Rough figures, taken from calculations and perturbed at random

Q: What does approximate HSE06 give for N on O's site next to Sc on Hf's site in monoclinic HfO2 (P21/c)?
A: The pair binding energy for (N_{O}-Sc_{Hf})• formed from N_{O}•• + Sc_{Hf}′ (> 0 is attractive) is 0.72 eV.

Task: estimate the approximate HSE06 result for a Sb–Sb defect pair (SbSi–SbSi) in diamond cubic Si (No. 227).
Answer: pair binding energy for (Sb_{Si}-Sb_{Si})× formed from Sb_{Si}• + Sb_{Si}• + 2 e⁻ (> 0 is attractive) -0.62 eV

Task: estimate the approximate HSE06 result for a Mg-on-Ga substitution (MgGa) in β-Ga₂O₃.
Answer: (-/0) acceptor level above the valence band 0.6 eV

Task: estimate the approximate HSE06 result for a B–C defect pair (BGa–CGa) in wurtzite GaN (No. 186).
Answer: pair binding energy for neutral pair from neutral constituents (> 0 is attractive) 0.74 eV

Task: estimate the approximate HSE06 result for a P–N defect pair (P_{Si}–Nᵢ) in 4H-SiC (remark: N_i can rearrange into a lower defect).
Answer: pair binding energy for neutral pair from neutral constituents (> 0 is attractive) 1.78 eV

Q: What does approximate HSE06 give for a N–Sr defect pair (NO–SrHf) in ZrHfO₄ (No. 7) (ordered alloy structure)?
A: The (3-/-) transition level above the valence band is 2.32 eV.

Q: What does approximate HSE06 give for a Si–O defect pair (Si_{Zr}–Oᵢ) in monoclinic ZrO₂?
A: The pair binding energy for (Si_{Zr}-Oᵢ)′′ formed from Si_{Zr}× + Oᵢ′′ (> 0 is attractive) is 0.53 eV.

Task: estimate the approximate HSE06 result for B on Al's site next to C on N's site in wurtzite AlN (P63mc).
Answer: (0/2+) transition level above the valence band 1.12 eV

Q: What does approximate HSE06 give for a Zn–vacancy defect pair (ZnAl–VAl) in α-Al₂O₃ (No. 167) (remark: Zn_Al–v_Al(-4) may not be converged; Zn_Al–v_Al can rearrange into a lower defect)?
A: The (4-/3-) transition level above the valence band is 2.62 eV.

Task: estimate the approximate r²SCAN result for C migration by the interstitial mechanism in BN (P63/mmc) (hexagonal, charge 0, unpaired electrons: 2).
Answer: 2D migration barrier in the (0 0 1) plane 0.62 eV

Q: What does approximate HSE06 give for a N–Si defect pair (NAs–SiAs) in zinc blende GaAs (No. 216)?
A: The pair binding energy for neutral pair from neutral constituents (> 0 is attractive) is 0.22 eV.